ML-r²SCAN predicts that Sr$_3$Au$_2$ [#148] has a resistivity ρ at 300 K of 58 μΩ·cm.

ML-r2SCAN+U predicts that NaCrCl$_4$ [#51] (remark: without LO-TO splitting) has a highest-frequency Γ mode without LO–TO splitting of 364 1/cm.

ML-r2SCAN with HSE06 band edges gives the YC$_2$/Si(111) metal-semiconductor junction (remark: this method failed a lab check) an electron Schottky barrier of 0.40 eV.

ML-r²SCAN gives Sc$_3$Se$_4$ [#65] a resistivity ρ at 300 K of 27.4 μΩ·cm.

ML-r²SCAN predicts that Tl$_5$Br$_2$F$_5$ [#2] has a CBM effective mass of 0.85 mₑ.

ML-r2SCAN+U predicts that VFe$_2$ReNi$_2$O$_{11}$ [#1] has a modulus of rigidity (G) of 50 GPa.

ML-r2SCAN+rVV10 predicts that the MoHgN₂(0001) surface [P6₃mc] has a γ$_{surf}$ of 0.93 J/m^2.

ML-r2SCAN+rVV10 gives C$_{10}$H$_{16}$O [#4] a CBM effective mass of 5.2 mₑ.

ML-r2SCAN+rVV10 gives Ba$_6$Te$_3$OS$_2$ [#12] (remark: without LO-TO splitting) a highest-frequency Γ mode without LO–TO splitting of 256 1/cm.

ML-r²SCAN predicts that Zn4SeS3 [P-43m] has a mean linear CTE at room temperature of 7.5 10⁻⁶/K.

ML-r²SCAN gives the Pt$_7$Cu/ZnO(000$\bar{1}$) metal-semiconductor junction an interface energy of 1.48 J/m^2.

ML-r²SCAN gives CaZn$_3$Pd$_4$O$_{12}$ [#194] a heat of formation of -1.09 eV per atom.